# Machine-learning estimates for possibly hypothetical materials

Compound, Space group, Theory, Result
CoGe4AsS7, P21/m, ML-r²SCAN, high-frequency dielectric constant 9.3
Ni2BaO4, I41/a, ML-r²SCAN, high-frequency dielectric constant 6.76
SrLaAgTeS2, "Cmcm, #63", ML-HSE, high-frequency dielectric constant 5.88
LuTiO3, R-3, ML-HSE, high-frequency dielectric constant 4.56
Ca5(BO3)3(GeN), "P2/m, #10", ML-HSE, high-frequency dielectric constant 3.18
Cs2VZnGeTeS5, "P6_322, #182", ML-r²SCAN, r2SCAN electronic dielectric constant 4.91
La2Mn2O3Se2, "I4/mmm, #139", ML-r²SCAN, high-frequency dielectric constant 6.33
Ba4Nb2TeO12, "R3m, #160", ML-r²SCAN, high-frequency dielectric constant 4.42
YAgS2, "P-42_1m, #113", ML-r²SCAN, r2SCAN electronic dielectric constant 6.87
Zn3As2 (zinc arsenide), "P4_2/nmc, #137", ML-r2SCAN and r2SCAN+rVV10, high-frequency dielectric constant 14.3
Rb5MgZrNbO5F6, "P-42_1m, #113", ML-PBEsol+U, high-frequency dielectric constant 3.00
Ra3Ga3N5, "C2/c, #15", ML-HSE, high-frequency dielectric constant 5.92
Rb3Ge3P2, "R-3m, #166", ML-HSE, high-frequency dielectric constant 6.26
CdGa2GeN4, "I-42m, #121", ML-r²SCAN, r2SCAN electronic dielectric constant 6.02
Na7AuAl8O16, "P-6m2, #187", ML-r²SCAN, r2SCAN electronic dielectric constant 3.32
Rb6ReTc2N9, P21, ML-r²SCAN, r2SCAN electronic dielectric constant 3.88
GeBSO2, C2221, ML-r²SCAN, r2SCAN electronic dielectric constant 3.56
K12Mg3ZrCl22, "Fm-3m, #225", ML-r²SCAN, r2SCAN electronic dielectric constant 2.39
RaMg2As2, P-3m1, ML-r²SCAN, r2SCAN electronic dielectric constant 7.92
Ba2ZnBi4As2S7, "P1, #1", ML-HSE, high-frequency dielectric constant 9.0
CsKPbO3, "Cmcm, #63", ML-r2SCAN0, high-frequency dielectric constant 3.15
YTaSeO6, "P-31c, #163", ML-r2SCAN+U and HSE06, high-frequency dielectric constant 4.43
CoNi4Pt2F18, C2/m, ML-HSE, high-frequency dielectric constant 2.74
LaSc2N3, "P-3m1, #164", ML-HSE, high-frequency dielectric constant 9.4
In4Co2Mo2O13, "P2_1/c, #14", ML-r²SCAN, high-frequency dielectric constant 6.51
Ca2YRh3HfSi2O14, "C2, #5", ML-HSE, high-frequency dielectric constant 4.27
K6TaCuTe2Se4, P-1, ML-r²SCAN, r2SCAN electronic dielectric constant 3.95
NdSc3O6, "R3, #146", ML-r2SCANh, high-frequency dielectric constant 4.15
SrBiO2Br, "Cmcm, #63", ML-r²SCAN, r2SCAN electronic dielectric constant 4.04
Sr5Ag2As2Pd6O17, "C2, #5", ML-r²SCAN, high-frequency dielectric constant 5.93
LaBiO4, "C2/c, #15", ML-r2SCAN and PBEsol, high-frequency dielectric constant 6.09
N2O3(SO4)2, "C2/c, #15", ML-r²SCAN, high-frequency dielectric constant 2.62